Machine-learning estimates, not calculations

Q: What does surrogate HSE06 give for Sb on Si's site next to interstitial F in alpha-quartz SiO2 (P3221)?
A: The binding energy (neutral pair from neutral constituents, positive if bound) is 4.85 eV.

Q: What does surrogate HSE06 give for Nb on W's site next to interstitial F in 2H-WS2 (P63/mmc)?
A: The binding energy (Fermi level at the conduction band minimum, positive if bound) is -0.38 eV.

Q: What does ML-estimated HSE06 give for the Zn–vacancy pair in diamond-cubic Ge (Fd-3m)?
A: The binding energy (Fermi level in the middle of the gap, positive if bound) is 0.74 eV.

Q: What does ML-predicted HSE06 give for Zr on In's site next to a vacancy of O in InGaZnO4 (P2/m) (an ordered alloy)?
A: The binding energy (Fermi level in the middle of the gap, positive if bound) is -0.55 eV.

Q: What does ML-HSE06 give for interstitial Li adjacent to Mg substituting for Zr in monoclinic ZrO2?
A: The binding energy (neutral pair from neutral constituents, positive if bound) is 4.15 eV.

Task: estimate the ML-r²SCAN result for V_W-mediated Fe_W diffusion in bcc W.
Answer: migration barrier 1.9 eV

Q: What does surrogate HSE06 give for Sc substituting for Ga adjacent to Na substituting for Ga in wurtzite GaN (P6_3mc) (remark: shallow levels aren't counted)?
A: The (−1/−2) level relative to the valence band maximum is 1.12 eV.

Q: What does ML-predicted HSE06 give for Cl on N's site next to a vacancy of B in BN (F-43m) (remark: shallow levels aren't counted)?
A: The (+1/0) level relative to the valence band maximum is 2.3 eV.